Machine-learning estimates, not calculations

ML-predicted r2SCAN+rVV10 gives Pb₃O₄ (100)/Sr₃GeO (001) a work of separation (WoS) of 1.72 J m⁻².
ML-predicted r2SCAN+rVV10 gives VTc (111)/TiGe₂ (010) a work of separation (WoS) of 4.21 J m⁻².
ML-predicted r2SCAN+rVV10 gives Fm-3m ThN(111) on F-43m SiC(100) (remark: this method failed a lab check: work of separation) a work of separation (WoS) of 5.27 J m⁻².
ML-predicted r2SCAN+rVV10 predicts that Li (110)/LiOH (001) (remark: this method failed a lab check: work of separation) has a work of separation (WoS) of 0.39 J m⁻².
ML-predicted r2SCAN+rVV10 gives Cr₃Si (111)/TiSi (001) a work of separation (WoS) of 4.48 J m⁻².
ML-predicted r2SCAN+rVV10 predicts that YSe (100)/Mg (10-11) has a work of separation (WoS) of 0.78 J m⁻².
ML-predicted r2SCAN+rVV10 gives Cr₃C (011)/TiAl (001) a work of separation (WoS) of 5.31 J m⁻².
ML-predicted r2SCAN+rVV10 gives P63/mmc Ta2GaC(0001) on Im-3m Cr(100) a work of separation (WoS) of 3.97 J m⁻².